Machine-learning estimates, not calculations

crystal & symmetry & system & functional & result \\
\hline
A-La$_2$O$_3$ & - & Sr$_{\mathrm{La}}$-F$_{\mathrm{i}}$ complex & ML-DFT-HSE06 & binding energy E$_b$ for Fermi level at the conduction band minimum (positive = bound) 0.14 eV \\
bixbyite In$_2$O$_3$ & - & Cu$_{\mathrm{In}}$-Ga$_{\mathrm{In}}$ complex & ML-DFT-HSE06 & binding energy E$_b$ for Cu$_{\mathrm{In}}^{+1}$ + Ga$_{\mathrm{In}}^{0}$ ⇌ (Cu$_{\mathrm{In}}$-Ga$_{\mathrm{In}}$)$^{+1}$ (positive = bound) 0.24 eV \\
monoclinic Ga$_2$O$_3$ & - & Cu$_{\mathrm{Ga}}$-I$_{\mathrm{O}}$ complex & ML-DFT-HSE06 & binding energy E$_b$ for Cu$_{\mathrm{Ga}}^{+1}$ + I$_{\mathrm{O}}^{+3}$ ⇌ (Cu$_{\mathrm{Ga}}$-I$_{\mathrm{O}}$)$^{+4}$ (positive = bound) 1.97 eV \\
rhombohedral LaAlO3 & R-3c & B on Al's site next to Ga on Al's site & ML-DFT-HSE06 & binding energy E$_b$ for B$_{\mathrm{Al}}^{0}$ + Ga$_{\mathrm{Al}}^{0}$ ⇌ (B$_{\mathrm{Al}}$-Ga$_{\mathrm{Al}}$)$^{0}$ (positive = bound) 0.12 eV \\
HfO$_2$ & Pca2$_1$ & Sn$_{\mathrm{Hf}}$-O$_{\mathrm{i}}$ complex & ML-estimated DFT-HSE06 & binding energy E$_b$ for Sn$_{\mathrm{Hf}}^{0}$ + O$_{\mathrm{i}}^{0}$ ⇌ (Sn$_{\mathrm{Hf}}$-O$_{\mathrm{i}}$)$^{0}$ (positive = bound) 0.11 eV \\
m-ZrO$_2$ & - & K$_{\mathrm{Zr}}$-Be$_{\mathrm{i}}$ complex & ML-estimated DFT-HSE06 & binding energy E$_b$ for K$_{\mathrm{Zr}}^{0}$ + Be$_{\mathrm{i}}^{+2}$ ⇌ (K$_{\mathrm{Zr}}$-Be$_{\mathrm{i}}$)$^{+2}$ (positive = bound) 0.51 eV \\
3C-SiC & - & As$_{\mathrm{Si}}$-B$_{\mathrm{Si}}$ complex & ML-estimated DFT-HSE06 & binding energy E$_b$ for neutral defects (positive = bound) 2.35 eV \\
HfSiO$_4$ & I4$_1$/amd & Mg$_{\mathrm{Hf}}$-H$_{\mathrm{i}}$ complex & ML-predicted DFT-HSE06 & binding energy E$_b$ for Mg$_{\mathrm{Hf}}^{-2}$ + H$_{\mathrm{i}}^{-1}$ ⇌ (Mg$_{\mathrm{Hf}}$-H$_{\mathrm{i}}$)$^{-3}$ (positive = bound) -0.81 eV \\
rutile TiO$_2$ & P4$_2$/mnm & F$_{\mathrm{O}}$-Li$_{\mathrm{i}}$ complex & ML-estimated DFT-HSE06 & binding energy E$_b$ for F$_{\mathrm{O}}^{0}$ + Li$_{\mathrm{i}}^{+1}$ ⇌ (F$_{\mathrm{O}}$-Li$_{\mathrm{i}}$)$^{+1}$ (positive = bound) -0.08 eV \\
zinc-blende InP & F-43m & F on P's site next to a vacancy of P & estimated DFT-HSE06 & binding energy E$_b$ for F$_{\mathrm{P}}^{+1}$ + V$_{\mathrm{P}}^{-1}$ ⇌ (F$_{\mathrm{P}}$-V$_{\mathrm{P}}$)$^{0}$ (positive = bound) 0.95 eV \\
wurtzite GaN & P63mc & Zn on Ga's site next to Zr on Ga's site & estimated DFT-HSE06 & binding energy E$_b$ for Zn$_{\mathrm{Ga}}^{-1}$ + Zr$_{\mathrm{Ga}}^{+1}$ ⇌ (Zn$_{\mathrm{Ga}}$-Zr$_{\mathrm{Ga}}$)$^{0}$ (positive = bound) 0.57 eV \\
CuAu-type In$_{0.5}$Ga$_{0.5}$As & - & defect pair of a lanthanum-on-indium substitution and a vanadium interstitial, chemically ordered alloy & ML-predicted DFT-HSE06 & binding energy E$_b$ for neutral defects (positive = bound) 0.27 eV \\
diamond cubic Si & - & N$_{\mathrm{Si}}$-Cu$_{\mathrm{i}}$ complex & estimated DFT-HSE06 & binding energy E$_b$ for neutral defects (positive = bound) 1.62 eV \\
beta-Si3N4 & P63/m & C on Si's site next to Li on Si's site & estimated DFT-HSE06 & binding energy E$_b$ for C$_{\mathrm{Si}}^{-2}$ + Li$_{\mathrm{Si}}^{-3}$ ⇌ (C$_{\mathrm{Si}}$-Li$_{\mathrm{Si}}$)$^{-5}$ (positive = bound) -1.43 eV \\
quartz (SiO$_2$) & P3$_2$21 & V$_{\mathrm{O}}$-Cu$_{\mathrm{i}}$ complex & ML-predicted DFT-HSE06 & binding energy E$_b$ for Fermi level in the middle of the gap (positive = bound) 0.85 eV \\
sapphire (Al$_2$O$_3$) & - & Mg$_{\mathrm{Al}}$-Se$_{\mathrm{O}}$ complex & ML-DFT-HSE06 & binding energy E$_b$ for Mg$_{\mathrm{Al}}^{+1}$ + Se$_{\mathrm{O}}^{+3}$ ⇌ (Mg$_{\mathrm{Al}}$-Se$_{\mathrm{O}}$)$^{+4}$ (positive = bound) 2.09 eV \\
2H-MoS$_2$ & P6$_3$/mmc & La$_{\mathrm{Mo}}$-O$_{\mathrm{S}}$ complex & ML-DFT-HSE06 & binding energy E$_b$ for La$_{\mathrm{Mo}}^{+1}$ + O$_{\mathrm{S}}^{0}$ ⇌ (La$_{\mathrm{Mo}}$-O$_{\mathrm{S}}$)$^{+1}$ (positive = bound) 0.94 eV \\
B3 AlAs & - & F$_{\mathrm{As}}$-Lu$_{\mathrm{Al}}$ complex & ML-estimated DFT-HSE06 & binding energy E$_b$ for neutral defects (positive = bound) 1.12 eV \\
rutile SnO$_2$ & - & Zn$_{\mathrm{Sn}}$-Mn$_{\mathrm{i}}$ complex & ML-predicted DFT-HSE06 & binding energy E$_b$ for Zn$_{\mathrm{Sn}}^{-1}$ + Mn$_{\mathrm{i}}^{+2}$ ⇌ (Zn$_{\mathrm{Sn}}$-Mn$_{\mathrm{i}}$)$^{+1}$ (positive = bound) 3.72 eV \\
zinc-blende GaAs & F$\bar{4}$3m & Cr$_{\mathrm{i}}$-H$_{\mathrm{i}}$ complex & estimated DFT-HSE06 & binding energy E$_b$ for neutral defects (positive = bound) 1.73 eV \\
InGaZnO4 & P2/m & Ag on In's site next to a vacancy of Ga, an ordered alloy & ML-estimated DFT-HSE06 & binding energy E$_b$ for Ag$_{\mathrm{In}}^{-2}$ + V$_{\mathrm{Ga}}^{-3}$ ⇌ (Ag$_{\mathrm{In}}$-V$_{\mathrm{Ga}}$)$^{-5}$ (positive = bound) -1.79 eV \\
rutile GeO$_2$ & P4$_2$/mnm & P$_{\mathrm{Ge}}$-Sr$_{\mathrm{Ge}}$ complex & estimated DFT-HSE06 & binding energy E$_b$ for P$_{\mathrm{Ge}}^{+1}$ + Sr$_{\mathrm{Ge}}^{-2}$ ⇌ (P$_{\mathrm{Ge}}$-Sr$_{\mathrm{Ge}}$)$^{-1}$ (positive = bound) 1.37 eV \\
tungstenite (WS$_2$) & P6$_3$/mmc & Ca$_{\mathrm{W}}$-Ta$_{\mathrm{W}}$ complex & ML-DFT-HSE06 & binding energy E$_b$ for Ca$_{\mathrm{W}}^{-1}$ + Ta$_{\mathrm{W}}^{-1}$ ⇌ (Ca$_{\mathrm{W}}$-Ta$_{\mathrm{W}}$)$^{-2}$ (positive = bound) -0.32 eV \\
h-BN & P63/mmc & Al on B's site next to interstitial F & ML-estimated DFT-HSE06 & binding energy E$_b$ for Al$_{\mathrm{B}}^{0}$ + F$_{\mathrm{i}}^{-1}$ ⇌ (Al$_{\mathrm{B}}$-F$_{\mathrm{i}}$)$^{-1}$ (positive = bound) 1.09 eV \\